Task: estimate the ML-r2SCAN result for BiMg2O2(VO4) in C2/m (remark: without LO-TO splitting).
Answer: highest Γ-point phonon frequency 935 cm⁻¹

Task: estimate the ML-r2SCAN+rVV10, quasi-harmonic to first order result for Zr5Sn3 in P63/mcm.
Answer: direction-averaged linear expansion coefficient α_L(300 K) computed with the r2SCAN functional 7.8 ppm/K

Task: estimate the ML-PBEsol+U result for Sr3YbRu2O9 in P63/mmc.
Answer: static ε_r 29.2

Task: estimate the ML-r2SCAN result for Sr3RhRu2O9 in C2/c.
Answer: estimated bandgap energy 0.00 eV

Q: What does ML-DD-RSH-CAM give for substitutional lithium on the magnesium site in magnesium selenite (MgSeO3) in Pnma (remark: further charges may be stable)?
A: The (1+/0) defect level above the top of the valence band is 0.36 eV.

Q: What does ML-r2SCAN with HSE06 band edges give for the TiC–InAs (001) interface (remark: this method failed a lab check)?
A: The n-type barrier height is -0.53 eV.

Q: What does ML-r2SCAN+rVV10 with HSE06 band edges give for a Ti5Te4 (100) [I4/m] contact to BAsO4 (100) [I-4] (remark: this method failed a lab check)?
A: The n-type barrier height is 0.92 eV.

Task: estimate the ML-r2SCAN result for a BaCu4Pt(110) slab in Cmmm.
Answer: γ_surf 0.97 J m-2

Task: estimate the ML-r2SCAN result for Sc2FeRhGa4 in Pm.
Answer: unscreened plasma frequency 2.52 eV

Q: What does ML-r2SCAN give for UN2 in Fm-3m?
A: The electronic dielectric constant is 19.2.

Task: estimate the ML-r2SCAN result for a Ni3Rh(010) slab in Pmmm.
Answer: E_vac − E_F 4.68 eV

Q: What does ML-r2SCAN+rVV10 give for a-Te0.58Ge0.28Se0.1Sb0.04 (remark: a learned potential made the glass)?
A: The gravimetric density is 5.31 g/cm3.

Task: estimate the ML-r2SCAN result for Te-doped Co at 650 K.
Answer: GB segregation free energy -0.85 eV

Task: estimate the ML-r2SCAN result for Ba3Ag4Ga2 in C2/m.
Answer: estimated bandgap energy 0.00 eV

Q: What does ML-HSE06 give for the (100) surface of FePS in P21/c (from the bulk band edges)?
A: The valence band maximum below the vacuum level is 6.07 eV.

Q: What does ML-r2SCAN with hybrid band edges give for the 4H-SiC/a-La0.6Be0.4O1.3 interface (remark: a learned potential made the glass; this method failed a lab check)?
A: The barrier height for electrons going from 4H-SiC to La0.6Be0.4O1.3 is 0.60 eV.